# A fitted model's guesses for materials that may not exist

Within ML-r2SCAN, tetragonal Ag$_{3}$Ba$_{2}$PtZn$_{4}$ in No. 115 is found to have an imaginary dielectric function ε$_{2}$ (interband only) at 1.5 eV of 21.4.
Within ML-r2SCAN, rhombohedral Sb$_{2}$Sn$_{2}$SrZn$_{2}$ in No. 166 is found to have an imaginary dielectric function ε$_{2}$ (interband only) at 1.5 eV of 12.0.
tetragonal Ga$_{4}$In$_{5}$MgPt$_{3}$Zr$_{7}$ in No. 115 was studied in ML-r2SCAN, where its imaginary dielectric function ε$_{2}$ (interband only) at 1.5 eV equals 26.4.
cubic CoRh$_{2}$Sn in No. 225 was studied in ML-r2SCAN, where its imaginary dielectric function ε$_{2}$ (interband only) at 1.5 eV equals 25.0.
Within ML-r2SCAN, cubic AlIn$_{2}$Pt in No. 225 is found to have an imaginary dielectric function ε$_{2}$ (interband only) at 1.5 eV of 29.6.
CaSc4In5 in P4/mmm was studied in ML-r2SCAN, where its imaginary dielectric function ε$_{2}$ (interband only) at 1.5 eV equals 24.4.
Within ML-r2SCAN, cubic PdRh$_{2}$Te$_{4}$ in No. 227 is found to have an imaginary dielectric function ε$_{2}$ (interband only) at 1.5 eV of 16.9.
Within ML-r2SCAN, tetragonal Pt$_{2}$Sn$_{2}$Y$_{3}$Zn in No. 136 is found to have an imaginary dielectric function ε$_{2}$ (interband only) at 1.5 eV of 23.2.
Within ML-r2SCAN, tetragonal FMg in No. 98 is found to have an imaginary dielectric function ε$_{2}$ (interband only) at 1.5 eV of 0.94.
monoclinic Cu$_{5}$IrPd in No. 15 was studied in ML-r2SCAN, where its imaginary dielectric function ε$_{2}$ (interband only) at 1.5 eV equals 29.8.
rhombohedral Au$_{3}$BeGaHf$_{3}$Sb$_{4}$ in No. 160 was studied in ML-r2SCAN, where its imaginary dielectric function ε$_{2}$ (interband only) at 1.5 eV equals 23.0.
Within ML-r2SCAN, Sr2IrNi3Ga4 in P-4m2 is found to have an imaginary dielectric function ε$_{2}$ (interband only) at 1.5 eV of 24.0.
Within ML-r2SCAN, cubic FeIn$_{3}$Ir$_{6}$Mg$_{4}$Zn$_{4}$ in No. 216 is found to have an imaginary dielectric function ε$_{2}$ (interband only) at 1.5 eV of 30.9.
orthorhombic AuSc$_{4}$Te$_{3}$ in No. 65 was studied in ML-r²SCAN+rVV10, where its imaginary dielectric function ε$_{2}$ (interband only) at 1.5 eV equals 11.0.
orthorhombic Ge$_{4}$La$_{2}$Zn$_{5}$ in No. 69 was studied in ML-r2SCAN, where its imaginary dielectric function ε$_{2}$ (interband only) at 1.5 eV equals 33.4.
tetragonal Pt$_{2}$TiY$_{2}$ in No. 127 was studied in ML-r2SCAN, where its imaginary dielectric function ε$_{2}$ (interband only) at 1.5 eV equals 25.0.
hexagonal ErPPd$_{4}$ in No. 191 was studied in ML-r2SCAN, where its imaginary dielectric function ε$_{2}$ (interband only) at 1.5 eV equals 24.6.
Within ML-r2SCAN, hexagonal CrGaGeZn in No. 194 is found to have an imaginary dielectric function ε$_{2}$ (interband only) at 1.5 eV of 27.8.
hexagonal Co$_{2}$Cu$_{3}$Hf$_{3}$ in No. 189 was studied in ML-r2SCAN, where its imaginary dielectric function ε$_{2}$ (interband only) at 1.5 eV equals 25.8.
monoclinic Ba$_{2}$Ca$_{3}$Pt$_{2}$ in No. 12 was studied in ML-r2SCAN, where its imaginary dielectric function ε$_{2}$ (interband only) at 1.5 eV equals 18.1.
hexagonal FeIr$_{5}$Pd$_{4}$ in No. 189 was studied in ML-r2SCAN, where its imaginary dielectric function ε$_{2}$ (interband only) at 1.5 eV equals 44.5.
Se2MnCu in P4/mmm was studied in ML-r2SCAN, where its imaginary dielectric function ε$_{2}$ (interband only) at 1.5 eV equals 4.04.
Within ML-r2SCAN, rhombohedral Ba$_{2}$Ga$_{7}$Pt$_{4}$SbTe in No. 148 is found to have an imaginary dielectric function ε$_{2}$ (interband only) at 1.5 eV of 22.4.
Within ML-r2SCAN, Co3ZnB2 in C2/m is found to have an imaginary dielectric function ε$_{2}$ (interband only) at 1.5 eV of 25.5.